Calculated results with some random noise added

approximate HSE06 hybrid DFT predicts that the Ga_Hf-Al_Hf associate in HfZrO4 (hafnium zirconate) [No. 7] (compositionally ordered alloy) (remark: some electrons of Al_Hf–Ga_Hf(-4) may be the host's own; Al_Hf–Ga_Hf(-4) may not be converged) has a transition level above valence band (-2/-4) of 5.52 eV.
approximate HSE06 hybrid DFT gives F on O's site next to F on O's site in θ-Al2O3 [C2/m] a transition level above valence band (-1/-2) of 7.18 eV.
approximate HSE06 hybrid DFT predicts that C on O's site in beta-Ga2O3 [C2/m] (remark: C_O(+5) may not be converged) has a transition level above valence band (+5/+4) of 0.73 eV.
approximate HSE06 hybrid DFT predicts that the F_i-C_O associate in monoclinic hafnium(IV) oxide [No. 14] (remark: C_O–F_i(+4) can rearrange into a lower defect; C_O–F_i(+3) can rearrange into a lower defect; C_O–F_i can rearrange into a lower defect) has a transition level above valence band (+4/+3) of 2.01 eV.
approximate HSE06 hybrid DFT predicts that the Va_Hf-Ti_Hf associate in HfSiO4 (hafnium(IV) silicate) [No. 141] (remark: Ti_Hf–v_Hf(-4) may not be converged) has a transition level above valence band (-2/-4) of 1.87 eV.
approximate HSE06 hybrid DFT predicts that the Va_N-Si_Al associate in AlN (aluminium nitride) has a transition level above valence band (+2/+1) of 3.21 eV.
approximate HSE06 hybrid DFT predicts that the Va_Ga-F_N associate in GaN (gallium mononitride) has a transition level above valence band (+1/0) of 1.1 eV.
approximate HSE06 hybrid DFT predicts that the Al_Si-Al_Si associate in beta-carborundum has a transition level above valence band (0/-1) of -0.11 eV.